Approximate values from a learned model for possibly hypothetical materials.

Calculations on Zr₃Pd₄Ga₄ (#71) with ML-DFT-r2SCAN yield an elastic constant C33 of 235 GPa.
Calculations on Hf₃V₆Ir₆C₅ (#115) with ML-DFT-r2SCAN yield an elastic constant C33 of 468 GPa.